| Compound | Symmetry | Case | Theory | Remark | Result |
|---|---|---|---|---|---|
| PdAs<sub>2</sub>/InAlP<sub>2</sub> (110) stack | - | - | ML-r2SCAN with HSE06 band edges | this method failed a lab check | n-type barrier height 1.25 eV |
| Tl<sub>2</sub>Mo<sub>2</sub>TeO<sub>9</sub> | C2/c, no. 15 | - | ML-DFT-r2SCAN | - | clamped-ion permittivity ε<sub>∞</sub> computed with the r2SCAN functional 4.51 |
| Na2AuNpO6 | C2/m | (100) surface, from the bulk band edges | ML-DFT-HSE06 | - | ionization energy 5.82 eV |
| Al<sub>0.625</sub>Ga<sub>0.375</sub>As<sub>0.125</sub>P<sub>0.875</sub>/GeSn (Sn fraction 0.09375) (substrate: Ge(110)) | - | - | ML-HSE06 + SOC | this method failed a lab check | CBO (Ge<sub>0.90625</sub>Sn<sub>0.09375</sub> − Al<sub>0.625</sub>Ga<sub>0.375</sub>As<sub>0.125</sub>P<sub>0.875</sub>) -0.11 eV |
| interface between largely disordered SrNb and amorphous ZrO<sub>2</sub> | - | - | ML-DFT-r2SCAN | a learned potential made the glass; this method failed a lab check | gate electrode EWF 3.49 eV |
| Rb<sub>3</sub>KTl<sub>4</sub>Cl<sub>8</sub> (rubidium potassium thallium chloride) | R-3m, no. 166 | - | ML-r2SCAN+rVV10 | - | bulk modulus 20.1 GPa |
| bilayer Nb3NiS8 | - | - | ML-r2SCAN+rVV10 | this method failed a lab check | work of separation 0.348 J m⁻² |
| Fm-3m CaF<sub>2</sub> (111) grown on R-3m B (11-20) | - | - | ML-r2SCAN+rVV10 with HSE06 band edges | - | VBO (CaF<sub>2</sub> − B) -6.69 eV |
| Zn (10-10)–single-layer PtS<sub>2</sub> interface | - | - | ML-r2SCAN+rVV10 | - | ideal work of separation (unrelaxed) 0.51 J m⁻² |
| Ta<sub>3</sub>B<sub>4</sub>/GaN (000-1) stack | - | - | ML-DFT-r2SCAN | - | energy per unit interface area 1.35 J m⁻² |
| niobium | - | dilute solid solution of yttrium | ML-DFT-r2SCAN | - | enthalpy of dissolution of the solute from its elemental form 1.49 eV |
| K<sub>3</sub>LaSc<sub>6</sub>Sn<sub>3</sub>S<sub>18</sub> | P-3m1, no. 164 | - | ML-r2SCAN+rVV10 | - | estimated energy band gap 1.35 eV |
| Zr6PdBi2 | P-62m | (21-31) surface | ML-DFT-r2SCAN | - | WF 3.72 eV |
| Mg2BSi2 | P-3m1 | - | ML-DFT-r2SCAN | - | formation enthalpy 0.08 eV per atom |
| Ca3Hf4Al4Fe2Ge2O24 | R3 | - | ML-DFT-HSE06 | - | high-frequency dielectric constant 3.74 |
| NaPrTiO<sub>4</sub> (sodium praseodymium titanium oxide) | Pnma, no. 62 | - | ML-DFT-HSE06 | - | high-frequency dielectric constant 3.39 |